Surrogate-model predictions

According to ML-predicted HSE06, a nearest-neighbor pair of a Fe_i interstitial and a N_O substitution in monoclinic HfO2 (remark: shallow levels aren't counted) has a ε(-1/-3) referenced to the valence band edge of 5.65 eV.
According to estimated HSE06, an extra Fe atom between lattice sites with one Ni atom in an interstitial position as its nearest neighbour in silicon (remark: shallow levels aren't counted) has a +1/0 level, VBM-referenced of 0.74 eV.
According to surrogate HSE06, Zn substituting for Si next to the Na_Hf substitutional defect in hafnon (HfSiO4) (remark: shallow levels aren't counted) has a transition level above valence band (-3/-4) of 2.4 eV.
According to estimated HSE06, Cu on Ga's site next to Li on Ga's site in zinc-blende GaAs (remark: shallow levels aren't counted) has a -3/-4 charge-state transition energy above the VBM of 1.3 eV.
At the estimated HSE06 level, Ti in place of one Zr atom beside Lu replacing a Zr atom in monoclinic ZrO2 (remark: shallow levels aren't counted) shows a 0/-1 level, VBM-referenced of 0.63 eV.
At the ML-predicted HSE06 level, Be on Si's site next to Fe on Zr's site in zircon, ZrSiO4 (remark: shallow levels aren't counted) shows a -3/-4 level, VBM-referenced of 5.26 eV.
According to ML-predicted HSE06, platinum on the carbon site paired with silicon substituting for carbon in diamond (C) (remark: shallow levels aren't counted) has a thermodynamic charge transition level (+2/+1) from the valence band of 0.5 eV.
At the estimated HSE06 level, Sr on the Sc site beside Cl replacing an O atom in bixbyite Sc2O3 (remark: shallow levels aren't counted) shows a ε(+2/+1) − E_V of 0.63 eV.
According to ML-estimated HSE06, a single Ag atom replacing Zr next to N at an interstitial site in HfZrO4 [Pc] (an ordered alloy) (remark: shallow levels aren't counted) has a +2/0 charge-state transition energy above the VBM of 1.39 eV.
According to ML-HSE06, Cl at a N site paired with substitutional Sn on the B sublattice in BN [F-43m] (remark: shallow levels aren't counted) has a +3/+1 ionization level above the VBM of 2.91 eV.
At the ML-HSE06 level, the Fe_i defect directly beside Ca occupying one Be site in wurtzite BeO (remark: shallow levels aren't counted) shows a thermodynamic charge transition level (+2/+1) from the valence band of 3.53 eV.
At the ML-predicted HSE06 level, a complex of Re in place of one Si atom and Sn at a Si site in low quartz (SiO2) (remark: shallow levels aren't counted) shows a +2/+1 ionization level above the VBM of 1.75 eV.
At the surrogate HSE06 level, La on Si's site next to Mg on Si's site in beta-Si3N4 [P63/m] (remark: shallow levels aren't counted) shows a +1/0 charge-state transition energy above the VBM of 0.55 eV.
According to estimated HSE06, a Fe interstitial beside Cu on the Si site in 4H-SiC (remark: shallow levels aren't counted) has a +1/0 thermodynamic level (from VBM) of 0.28 eV.
At the ML-predicted HSE06 level, the 1NN complex of Ti occupying one Ge site with the Mg_Ge substitutional defect in rutile GeO2 (remark: shallow levels aren't counted) shows a 0/-1 level relative to the VBM of 0.88 eV.
At the ML-predicted HSE06 level, Si occupying one O site as a nearest neighbour of one Y atom in place of a host Al atom in α-Al2O3 (remark: shallow levels aren't counted) shows a thermodynamic charge transition level (-1/-2) from the valence band of 5.18 eV.